Surrogate-model predictions

orthorhombic MgSiN2(010) with a hexagonal MgB2(10-10) overlayer
functional: surrogate r2SCAN+rVV10
remark: this method failed a lab check: work of separation
interfacial work of separation: 2.35 J/m²

P4/mbm V3B2(110) on Pm-3m Ti3AlN(100)
functional: surrogate r2SCAN+rVV10
interfacial work of separation: 4.21 J/m²

cubic Si(111) with a tetragonal MoSi2(110) overlayer
functional: surrogate r2SCAN+rVV10
remark: this method failed a lab check: work of separation
interfacial work of separation: 2.63 J/m²

P-6m2 TaN(11-20) on P63/mmc Co(10-10)
functional: surrogate r2SCAN+rVV10
interfacial work of separation: 3.75 J/m²

Ir(001) on a MoN-ended MoN(11−20) substrate
functional: surrogate r2SCAN+rVV10
remark: this method has passed no lab check, and failed one on pairs that react
interfacial work of separation: 4.43 J/m²

tetragonal Hf5Te4(110) with a rock-salt InTe(111) overlayer
functional: surrogate r2SCAN+rVV10
interfacial work of separation: 0.75 J/m²

A15 Nb3Au(111) with a bcc Li(110) overlayer
functional: surrogate r2SCAN+rVV10
interfacial work of separation: 2.23 J/m²

anti-ThCr2Si2-type Gd2BiO2(001) with an orthorhombic BiTi8O7(010) overlayer
functional: surrogate r2SCAN+rVV10
interfacial work of separation: 2.91 J/m²